Q: What does ML-r2SCAN give for LaZn12 (space group I4/mmm)?
A: The plasma frequency is 5.49 eV.

Task: estimate the ML-r2SCAN+rVV10 result for MgSn2Bi (space group P21/m).
Answer: plasma frequency 5.53 eV

Q: What does ML-r2SCAN give for La3Pt6Zn2 (space group Im-3m)?
A: The plasma frequency is 2.72 eV.

Task: estimate the ML-r2SCAN+U result for Mg2Ni2RhO6 (space group C2/m).
Answer: plasma frequency 1.05 eV

Task: estimate the ML-r2SCAN result for MnFe2Cu7Ni8Pd14 (space group F-43m).
Answer: plasma frequency 4.68 eV

Task: estimate the ML-r2SCAN result for ErZr2Co9 (space group P2/c).
Answer: plasma frequency 2.62 eV

Task: estimate the ML-r2SCAN+rVV10 result for BiSn2S4 (space group P21/m).
Answer: plasma frequency 2.21 eV

Q: What does ML-r2SCAN give for Lu3Cr2Si3 (space group Cmcm)?
A: The plasma frequency is 1.77 eV.

Task: estimate the ML-r2SCAN result for BaPtAl6 (space group P4/mmm).
Answer: plasma frequency 4.78 eV

Task: estimate the ML-r2SCAN result for LaLu2Mg5Zn26 (space group I-4).
Answer: plasma frequency 3.63 eV

Task: estimate the ML-r2SCAN result for MgRh6Ir (space group Fm-3m).
Answer: plasma frequency 6.92 eV

Q: What does ML-r2SCAN give for Ca2Pd7InP3 (space group I-4m2)?
A: The plasma energy in r2SCAN is 3.23 eV.

Q: What does ML-r2SCAN give for Ca4RhAg3 (space group P4/mmm)?
A: The plasma frequency is 4.92 eV.

Q: What does ML-r2SCAN give for Pd4Pt3In (space group C2/m)?
A: The plasma frequency is 4.20 eV.

Task: estimate the ML-r2SCAN result for Mo2CuGa5 (space group Cmmm).
Answer: plasma frequency 1.95 eV

Task: estimate the ML-r2SCAN result for YTi2Pt2In3 (space group Amm2).
Answer: plasma frequency 2.87 eV